Estimated by a model fitted to DFT

According to estimated r2SCAN+rVV10, the P21/c Co2Al9(101)/Fm-3m thorium(111) interface has an interface separation energy of 3.02 J/m².
According to estimated r2SCAN+rVV10, the Fm-3m ytterbium(111)/P63/mcm Sc5Si3(0001) interface has an interface separation energy of 1.88 J/m².
At the estimated r2SCAN+rVV10 level, the R32 trinickel diselenide (01-12)/Pbcn ditungsten carbide (101) interface shows an interface separation energy of 2.97 J/m².
According to estimated r2SCAN+rVV10, the Fm-3m lanthanum(111)/Pnnm calcium bromide (010) interface (remark: this method failed a lab check: work of separation) has an interface separation energy of 0.55 J/m².